Surrogate-model predictions

P-3m1 HfTe2(0001) on I-42d ZnGeAs2(110) | ML-r²SCAN+rVV10 (remark: this method failed a lab check: work of separation) | work of separation: 0.22 J/m²
LaPt₂(111) grown on CuAu₃(111) | ML-r²SCAN+rVV10 | work of separation: 2.91 J/m²
RbIO₃(112̄0) grown on monoclinic Ga₂O₃(100) | ML-r²SCAN+rVV10 | work of separation: 0.52 J/m²
ZrMo₂(111) grown on NdMg₂(111) | ML-r²SCAN+rVV10 | work of separation: 3.28 J/m²
tetragonal YSi₂(103) grown on RbO(011) | ML-r²SCAN+rVV10 (remark: this method failed a lab check: work of separation) | work of separation: 0.37 J/m²
Ir(100) grown on TaNi₂(001) | ML-r²SCAN+rVV10 | work of separation: 5.56 J/m²
TmAu(110) grown on NaH(100) | ML-r²SCAN+rVV10 (remark: this method failed a lab check: work of separation) | work of separation: 0.82 J/m²
ThN(100) grown on Pt₂Si(100) | ML-r²SCAN+rVV10 | work of separation: 2.67 J/m²
Fm-3m Rh2P(110) on R-3m Bi(0001) | ML-r²SCAN+rVV10 | work of separation: 1.26 J/m²
NiGe(001) grown on IrF₃(011̄2) | ML-r²SCAN+rVV10 (remark: this method failed a lab check: work of separation) | work of separation: 2.26 J/m²
Nb₂GaC(0001) grown on perovskite CaSnO₃(001) | ML-r²SCAN+rVV10 (remark: this method failed a lab check: work of separation) | work of separation: 3.91 J/m²
MgB₂(101̄0) grown on Rb₂TeCl₆(111) | ML-r²SCAN+rVV10 (remark: this method failed a lab check: work of separation) | work of separation: 1.09 J/m²
Ccce AuSn4(001) on P4/mmm MnAl(001) | ML-r²SCAN+rVV10 | work of separation: 2.25 J/m²
Yb(111) grown on Hf₂S(101̄2) | ML-r²SCAN+rVV10 | work of separation: 2.08 J/m²
cubic ZrO₂(110) grown on LaCuOSe(102) | ML-r²SCAN+rVV10 | work of separation: 1.22 J/m²
Cu₆Sn₅(100) grown on ZrTe₃(001) | ML-r²SCAN+rVV10 | work of separation: 0.74 J/m²
FePt(001) grown on SiO₂(110) (I4̄2d) | ML-r²SCAN+rVV10 (remark: this method failed a lab check: work of separation) | work of separation: 2.07 J/m²
PdHg(110) grown on TbMg(110) | ML-r²SCAN+rVV10 | work of separation: 2.41 J/m²
C2/m Pt3Si(110) on R-3m Sr3V2O8(0001) | ML-r²SCAN+rVV10 (remark: this method failed a lab check: work of separation) | work of separation: 1.09 J/m²
I4/mmm Pt2Si(100) on Fm-3m NdSb(100) | ML-r²SCAN+rVV10 | work of separation: 1.89 J/m²
P4/mmm NbIr(101) on P-3m1 Ge2Sb2Te5(0001) | ML-r²SCAN+rVV10 (remark: this method failed a lab check: work of separation) | work of separation: 1.56 J/m²
ZrGe₂(010) grown on NiSi₃P₄(100) | ML-r²SCAN+rVV10 (remark: this method failed a lab check: work of separation) | work of separation: 2.31 J/m²
Mo₅Si₃(110) grown on CdSnP₂(110) | ML-r²SCAN+rVV10 (remark: this method failed a lab check: work of separation) | work of separation: 2.61 J/m²
Cu(100) grown on cubic ZrO₂(111) | ML-r²SCAN+rVV10 (remark: this method failed a lab check: work of separation) | work of separation: 1.03 J/m²
Si(110) grown on ZnSb(100) | ML-r²SCAN+rVV10 | work of separation: 1.5 J/m²
GdScO₃(001) grown on Li₂S(110) | ML-r²SCAN+rVV10 | work of separation: 1.34 J/m²
Sc(0001) on top of AlF₃(112̄0) | ML-r²SCAN+rVV10 (remark: this method failed a lab check: a work of adhesion's change between two substrates) | work of separation: 1.33 J/m²
I-42m V3S(101) on P4/mbm Nb3B2(110) | ML-r²SCAN+rVV10 | work of separation: 3.86 J/m²
Cmcm ZrSi2(010) on P-6m2 WC(10-11) | ML-r²SCAN+rVV10 | work of separation: 4.88 J/m²
ScPt(110) grown on Co₃O₄(110) | ML-r²SCAN+rVV10 (remark: this method failed a lab check: work of separation) | work of separation: 4.36 J/m²
MgPd(110) grown on IrGe₄(0001) | ML-r²SCAN+rVV10 | work of separation: 2.27 J/m²
Ti₆O(101̄0) grown on CaTi₂O₄(010) | ML-r²SCAN+rVV10 | work of separation: 2.8 J/m²